largely disordered PdY on top of amorphous HfSiO4, with 4.5 interfacial O atoms per nm² by ML-DFT (r2SCAN) (remark: a learned potential made the glass; this method failed a lab check) => effective work function 3.81 eV